Surrogate-model predictions

Q: What does ML-predicted DFT-HSE06 give for Sn on Ge's site next to interstitial Cr in zinc-blende SiGe (F-43m) (an ordered alloy)?
A: The E$_{bind}$ ((Sn$_{Ge}$-Cr$_{i}$)[+1] formed from Sn$_{Ge}$[0] + Cr$_{i}$[+1], positive means attraction) is 0.12 eV.

Q: What does ML-estimated DFT-HSE06 give for the (Y$_{Hf}$ + Mn$_{i}$) complex in monoclinic hafnium oxide (#14)?
A: The E$_{bind}$ (E$_F$ at midgap, positive means attraction) is 0.61 eV.

Task: estimate the surrogate DFT-HSE06 result for La on In's site next to a vacancy of In in InGaZnO4 (P2/m) (an ordered alloy).
Answer: E$_{bind}$ ((La$_{In}$-v$_{In}$)[-1] formed from La$_{In}$[0] + v$_{In}$[-1], positive means attraction) 0.66 eV

Task: estimate the ML-DFT-HSE06 result for the (Mo$_{Ga}$ + Si$_{As}$) complex in zinc-blende gallium arsenide.
Answer: E$_{bind}$ ((Mo$_{Ga}$-Si$_{As}$)[-1] formed from Mo$_{Ga}$[0] + Si$_{As}$[-1], positive means attraction) 0.19 eV

Q: What does ML-DFT-HSE06 give for the (Sr$_{Ge}$ + Te$_{O}$) complex in alpha-quartz germanium dioxide?
A: The E$_{bind}$ ((Sr$_{Ge}$-Te$_{O}$)[-1] formed from Sr$_{Ge}$[-1] + Te$_{O}$[0], positive means attraction) is 2.35 eV.

Q: What does ML-predicted DFT-HSE06 give for the (Sr$_{Ga}$ + N$_{i}$) complex in wurtzite gallium nitride (#186)?
A: The E$_{bind}$ ((Sr$_{Ga}$-N$_{i}$)[-1] formed from Sr$_{Ga}$[-1] + N$_{i}$[0], positive means attraction) is 0.33 eV.

Task: estimate the ML-DFT-HSE06 result for the (Cd$_{Y}$ + Mn$_{i}$) complex in C-type yttrium oxide.
Answer: E$_{bind}$ ((Cd$_{Y}$-Mn$_{i}$)[-3] formed from Cd$_{Y}$[-2] + Mn$_{i}$[-1], positive means attraction) 0.53 eV

Task: estimate the ML-estimated DFT-HSE06 result for the (Y$_{In}$ + F$_{i}$) complex in bixbyite indium oxide (#206).
Answer: E$_{bind}$ (neutral pair from neutral constituents, positive means attraction) 0.48 eV

Q: What does ML-estimated DFT-HSE06 give for the (Ti$_{B}$ + Ni$_{i}$) complex in hexagonal boron nitride?
A: The E$_{bind}$ ((Ti$_{B}$-Ni$_{i}$)[+2] formed from Ti$_{B}$[+1] + Ni$_{i}$[+1], positive means attraction) is -0.42 eV.

Task: estimate the ML-predicted DFT-HSE06 result for the (Br$_{N}$ + Br$_{N}$) complex in β-silicon nitride (#176).
Answer: E$_{bind}$ (E$_F$ at midgap, positive means attraction) -0.52 eV

Task: estimate the ML-estimated DFT-HSE06 result for the (Ag$_{Sc}$ + Lu$_{Sc}$) complex in cubic scandium oxide.
Answer: E$_{bind}$ ((Ag$_{Sc}$-Lu$_{Sc}$)[-2] formed from Ag$_{Sc}$[-2] + Lu$_{Sc}$[0], positive means attraction) 0.1 eV

Task: estimate the estimated DFT-HSE06 result for Ca on Al's site next to Fe on Al's site in α-Al2O3 (R-3c).
Answer: E$_{bind}$ ((Ca$_{Al}$-Fe$_{Al}$)[-1] formed from Ca$_{Al}$[-1] + Fe$_{Al}$[0], positive means attraction) 0.24 eV

Task: estimate the ML-estimated DFT-HSE06 result for the (Br$_{S}$ + Hf$_{Mo}$) complex in 2H-molybdenum disulfide (#194).
Answer: E$_{bind}$ ((Br$_{S}$-Hf$_{Mo}$)[0] formed from Br$_{S}$[+1] + Hf$_{Mo}$[-1], positive means attraction) 0.69 eV

Task: estimate the ML-predicted DFT-HSE06 result for the (Sc$_{C}$ + v$_{C}$) complex in C (carbon) (#227).
Answer: E$_{bind}$ ((Sc$_{C}$-v$_{C}$)[-1] formed from Sc$_{C}$[-1] + v$_{C}$[0], positive means attraction) 8.5 eV

Task: estimate the ML-DFT-HSE06 result for Na on Hf's site next to interstitial Li in HfZrO4 (Pc) (an ordered alloy).
Answer: E$_{bind}$ ((Na$_{Hf}$-Li$_{i}$)[-2] formed from Na$_{Hf}$[-3] + Li$_{i}$[+1], positive means attraction) 1.1 eV

Task: estimate the ML-estimated DFT-HSE06 result for the (Mo$_{Ga}$ + Ga$_{i}$) complex in beta-gallium oxide.
Answer: E$_{bind}$ (neutral pair from neutral constituents, positive means attraction) 0.76 eV

Q: What does ML-DFT-HSE06 give for Lu on Ge's site next to Sn on Ge's site in diamond-cubic Ge (Fd-3m)?
A: The E$_{bind}$ (neutral pair from neutral constituents, positive means attraction) is -0.05 eV.

Task: estimate the estimated DFT-HSE06 result for the (Pd$_{Si}$ + Li$_{i}$) complex in diamond cubic silicon.
Answer: E$_{bind}$ (E$_F$ at the CBM, positive means attraction) 0.9 eV

Q: What does ML-estimated DFT-HSE06 give for the (Cd$_{Te}$ + Mn$_{i}$) complex in zinc-blende cadmium telluride (#216)?
A: The E$_{bind}$ (neutral pair from neutral constituents, positive means attraction) is 0.76 eV.

Q: What does surrogate DFT-HSE06 give for the (Ba$_{Ga}$ + Fe$_{Ga}$) complex in zinc-blende gallium antimonide?
A: The E$_{bind}$ ((Ba$_{Ga}$-Fe$_{Ga}$)[0] formed from Ba$_{Ga}$[-1] + Fe$_{Ga}$[-1] + 2 h⁺, positive means attraction) is 0.11 eV.

Q: What does ML-predicted DFT-HSE06 give for Al on Ti's site next to In on Ti's site in rutile TiO2 (P42/mnm)?
A: The E$_{bind}$ (E$_F$ at midgap, positive means attraction) is -0.04 eV.

Task: estimate the ML-DFT-HSE06 result for Cu on Ce's site next to Si on O's site in ceria (CeO2) (Fm-3m).
Answer: E$_{bind}$ ((Cu$_{Ce}$-Si$_{O}$)[+1] formed from Cu$_{Ce}$[-3] + Si$_{O}$[+4], positive means attraction) 4.19 eV

Task: estimate the surrogate DFT-HSE06 result for As on N's site next to Ge on Al's site in wurtzite AlN (P63mc).
Answer: E$_{bind}$ ((As$_{N}$-Ge$_{Al}$)[+3] formed from As$_{N}$[+2] + Ge$_{Al}$[+1], positive means attraction) -0.84 eV

Q: What does ML-estimated DFT-HSE06 give for the (Cl$_{O}$ + Cu$_{i}$) complex in m-zirconia?
A: The E$_{bind}$ ((Cl$_{O}$-Cu$_{i}$)[+3] formed from Cl$_{O}$[+1] + Cu$_{i}$[+2], positive means attraction) is -0.13 eV.